Estimates, from a fitted model

# ML-estimated Debye temperature Θ_D [K]; ML-estimated melting temperature [K]; ML-estimated atomic volume [Å³]; ML-estimated thermal conductivity [W/(m K)]; ML-estimated formation energy [eV/atom]
YAs₂Au, 232 1324 20 14.6 -0.82
SrS0.5Se0.5, 286 2289 29 6.1 -2.41
Li₂Cu₃B, 319 977 12.1 43.2 -0.05
Lu₃Sn [Pm3̄m], 190 1922 27 10.6 -0.53
NbRh2B2 [Cc], 396 1941 11.1 15.7 -0.60
Yb₂Si₅Ru₃, 343 1815 16.0 4.57 -0.77
LiSb [P2/m], 221 794 22 10.3 -0.45
Eu₃P₂S₈, 248 1282 24 1.40 -1.46
LaNi₄P₁₂, 540 1403 15.0 7.9 -0.53
Mg₃Ti₂Au₁₈, 184 1259 16.8 20.0 -0.29
HfMg2Au, 264 1339 19.4 34.4 -0.38
CoAgTe₂, 199 1062 22 11.8 -0.17
MnB₃Na₀.₂₁H₆.₇₉C₄BrO₄, 311 669 12.6 2.27 -0.96
Zr6Mo6Si, 332 1999 18.4 10.6 -0.29
half-Heusler PrPtBi, 204 1708 26 1.64 -1.08
Dy₁₁.₆₇RuPd₁.₃₃, 176 1282 28 1.46 -0.29
Ni0.85V2S0.04Se3.96, 275 1309 17.8 2.44 -0.77
Sn(WO₄)₂, 311 1530 17.0 4.47 -2.11
PbTe₀.₀₆S₁.₉₄, 182 955 25 0.96 -0.35
NPd, 348 1277 11.5 51 0.27
Ta₂V₃.₅₉Si₀.₄₁, 349 2178 15.0 10.6 -0.19
Bi2PdRh, 178 1094 21 20.6 -0.31
LuP₂Si₂, 404 1689 19.3 13.8 -0.72
CeOs₄Ge₁₂, 340 1566 17.1 2.85 -0.25
TiNb₂In, 288 1752 18.5 18.2 -0.14
LuCSn₄, 222 1075 22 15.3 -0.20
Mg₃Bi₁.₉₉O₀.₀₁ [P3̄m1], 173 1035 28 1.33 -0.33
MgGeAs₂, 296 1056 24 8.4 -0.34
CsGeSN, 193 1008 25 1.94 -0.69
YSe3, 218 1333 24 8.5 -1.37
CoCl, 216 866 18.7 3.85 -0.71
Cu₁.₉₉Zn₁.₀₃Sn₀.₉₈₀₁Fe₀.₀₀₉₉S₄, 308 1260 20 4.13 -0.60